Rough figures, taken from calculations and perturbed at random.

Within approximate HSE06 hybrid DFT, the transition level above valence band (-2/-4) for substitutional aluminum on the hafnium site adjacent to substitutional tantalum on the hafnium site (Al_Hf–Ta_Hf) in ordered Hf0.5Zr0.5O2 (Pc, modeled as an ordered alloy) (remark: some electrons of Al_Hf–Ta_Hf(-4) may be the host's own; Al_Hf–Ta_Hf(-4) may not be converged) comes to 5.19 eV.
Turning to Sc on Al's site next to a vacancy of Al in wurtzite AlN (P63mc) (remark: Sc_Al–v_Al can rearrange into a lower defect), the approximate HSE06 hybrid DFT transition level above valence band (+1/0) amounts to about 0.46 eV.
Modelling Al on Hf's site next to Si on Hf's site in monoclinic HfO2 (P21/c) (remark: the host may rearrange around Al_Hf–Si_Hf(+1); the host may rearrange around Al_Hf–Si_Hf(+2)) with approximate HSE06 hybrid DFT, one finds that the transition level above valence band (+2/+1) is 0.08 eV.
For substitutional tellurium on the phosphorus site adjacent to a vacant gallium site (Te_P–Va_Ga) in gallium monophosphide (GaP), we find the approximate HSE06 hybrid DFT transition level above valence band (+1/0) to be 0.09 eV.
We consider a vacant zirconium site adjacent to hydrogen at an interstitial site (Va_Zr–H_i) in ordered Hf0.5Zr0.5O2 (Pc, modeled as an ordered alloy) (remark: v_Zr–H_i(-5) may not be converged), for which the approximate PBE0 transition level above valence band (-3/-5) is 5.40 eV.
Based on approximate r2SCAN meta-GGA, the transition level above valence band (+3/+2) for substitutional carbon on the oxygen site adjacent to substitutional zinc on the aluminum site (C_O–Zn_Al) in α-aluminum(III) oxide (R-3c) (remark: C_O–Zn_Al(+3) has rearranged away from the named sites) is estimated at about 2.13 eV.
For the transition level above valence band (+3/+2) for substitutional fluorine on the oxygen site adjacent to a vacant oxygen site (F_O–Va_O) in m-zirconium(IV) oxide, the approximate r2SCAN meta-GGA value is about 2.42 eV.
Note that the approximate PBE0 transition level above valence band (0/-1) for Hf on Si's site next to a vacancy of Si in β-Si3N4 (P63/m) (remark: Hf_Si–v_Si(0) can rearrange into a lower defect; the host may rearrange around Hf_Si–v_Si(0); the host may rearrange around Hf_Si–v_Si(-1); Hf_Si–v_Si can rearrange into a lower defect) is 1.54 eV.
The approximate HSE06 hybrid DFT functional places the transition level above valence band (0/-1) for substitutional calcium on the aluminum site adjacent to substitutional titanium on the aluminum site (Ca_Al–Ti_Al) in alpha-aluminum(III) oxide (R-3c) at 5.1 eV.
For the transition level above valence band (+3/+2) for substitutional tungsten on the hafnium site adjacent to a vacant oxygen site (W_Hf–Va_O) in m-hafnium(IV) oxide, the approximate PBE0 value is about 3.8 eV.
At the approximate HSE06 hybrid DFT level, the transition level above valence band (+1/0) for Mg on Hf's site next to Y on Zr's site in HfZrO4 (Pc, an ordered alloy) (remark: the host may rearrange around Mg_Hf–Y_Zr(+1); the host may rearrange around Mg_Hf–Y_Zr(0)) is 0.8 eV.
Next is interstitial oxygen adjacent to interstitial oxygen (O_i–O_i) in low quartz (silicon(IV) oxide), where approximate HSE06 hybrid DFT puts the transition level above valence band (0/-1) at about 4.43 eV.
If approximate r2SCAN meta-GGA is used for substitutional carbon on the oxygen site adjacent to substitutional titanium on the hafnium site (C_O–Ti_Hf) in o-hafnium(IV) oxide (Pca2_1), the resulting transition level above valence band (-3/-4) is 5.1 eV.
The approximate HSE06 hybrid DFT functional places the transition level above valence band (0/-2) for Y on Hf's site next to interstitial Cu in monoclinic HfO2 (P21/c) at about 5.21 eV.
Applied to substitutional nitrogen on the oxygen site (N_O) in ordered Hf0.5Zr0.5O2 (Pc, modeled as an ordered alloy), approximate PBE0 gives the transition level above valence band (+3/+2) as about 2.6 eV.
